Surrogate-model predictions

InP, mobile interstitial Pd in charge state +1, zinc-blende
functional: ML-predicted r2SCAN
long-range migration barrier: 0.49 eV

monoclinic ZrO2, I_O-O_i complex
functional: ML-HSE06
remark: shallow levels aren't counted
thermodynamic +1/-1 level above the valence band: 2.23 eV

Hf0.5Zr0.5O2 in hafnia's polar orthorhombic form, with Hf and Zr in alternate (001) planes, Ta substituting for Zr paired with substitutional Ti on the Hf site at nearest-neighbour distance
functional: estimated HSE06
energy released by the reaction Ta_Zr(-1) + Ti_Hf(-2) → Ta_Zr–Ti_Hf(-3): -0.08 eV

zinc-blende CdTe, P_Te-S_Te pair
functional: surrogate HSE06
binding energy (positive if they attract) (between neutral defects): 0.06 eV

monoclinic HfO2, complex of P substituting for O and Sr substituting for Hf
functional: ML-estimated HSE06
remark: shallow levels aren't counted
+3/+1 transition level relative to the CBM (downward): 3.2 eV

zinc-blende ZnSe (space group F-43m), nearest-neighbor pair of an extra, interstitial F atom and substitutional In on the Zn sublattice
functional: ML-predicted HSE06
fixed-charge binding energy for In_Zn(+1) + F_i(-1) → In_Zn–F_i(0): 0.55 eV

β-Si3N4, first-neighbour pair formed by substitutional Al on the Si site and one Al atom in place of a host Si atom
functional: estimated HSE06
binding energy with pair and constituents neutral: 0.31 eV

wurtzite GaN (space group P63mc), Sn on Ga's site next to Sr on Ga's site
functional: ML-HSE06
remark: shallow levels aren't counted
E(+1/0) − E_VBM: 0.36 eV

α-quartz SiO2 (space group P3221), Mg on the Si sublattice with an interstitial Si atom as its nearest neighbour
functional: ML-HSE06
E_B (neutral): 8.43 eV

4H-SiC (space group P63mc), complex of Se in place of one Si atom and a Se atom occupying a Si site
functional: estimated HSE06
pair binding energy (Se_Si(+1) + Se_Si(+1) → Se_Si–Se_Si(+2)): 0.55 eV

wurtzite AlN (space group P63mc), Mg on Al's site next to interstitial vanadium (V, which isn't a vacancy)
functional: ML-estimated HSE06
pairing energy (isolated defects minus complex) for Mg_Al[−] + vanadium_i[0] ⇌ (Mg_Al–vanadium_i)[−]: 0.36 eV

crystalline InGaZnO4, with Ga and Zn ordered in rows, nearest-neighbor pair of a Be_i interstitial and Zr replacing a Zn atom
functional: surrogate HSE06
binding energy (positive if they attract) (Zr_Zn(+2) + Be_i(+2) + 2 e⁻ → Zr_Zn–Be_i(+2)): -0.7 eV

AlAs (space group F-43m), migration of interstitial Sb, zinc-blende, charge -1
functional: ML-estimated r2SCAN
migration barrier: 1.02 eV

CaF2, Sb_Ca–V_Ca complex, q = +1, fluorite-type
functional: ML-estimated r2SCAN
migration energy: 2.69 eV

rutile TiO2, nearest-neighbor pair of Ni replacing a Ti atom and Nb substituting for Ti
functional: ML-HSE06
remark: shallow levels aren't counted
ε(+1/-1) − E_V: 0.93 eV

In2O3, N on interstitial sites with charge +1, bixbyite
functional: surrogate r2SCAN
diffusion barrier: 1.55 eV

2H-WSe2, Al on W's site next to Re on W's site
functional: ML-predicted HSE06
binding energy (positive if they attract) (Al_W(-3) + Re_W(+1) → Al_W–Re_W(-2)): 1.18 eV

β-Ga2O3, Be_Ga-N_i complex
functional: ML-estimated HSE06
remark: shallow levels aren't counted
transition level for +2/+1 relative to the VBM: 0.77 eV

MgO (space group Fm-3m), Cu migration by the interstitial mechanism, rock-salt, charge +2
functional: ML-estimated r2SCAN
migration enthalpy: 0.63 eV

α-Al2O3 (space group R-3c), I_O-V_O complex
functional: ML-estimated HSE06
stabilization energy of the pair in I_O(+1) + v_O(+2) → I_O–v_O(+3): 0.58 eV

bulk 2H-MoS2, Be at a Mo site next to Mg replacing a Mo atom
functional: surrogate HSE06
remark: shallow levels aren't counted
transition level above valence band (-1/-2): 0.68 eV

TaC (space group Fm-3m), Mn_C–V_C complex, rock-salt
functional: surrogate r2SCAN
migration enthalpy: 4.07 eV

SiGe, ordered as zinc blende (the real alloy is random), complex of Pt at a Si site and a Zn atom occupying a Si site
functional: surrogate HSE06
binding energy for Pt_Si(-1) + Zn_Si(-2) → Pt_Si–Zn_Si(-3): -0.34 eV

diamond (carbon), pair made of a substitutional vanadium dopant and a substitutional indium dopant
functional: ML-predicted HSE06
remark: shallow levels aren't counted
transition level above valence band (0/-1): 4.31 eV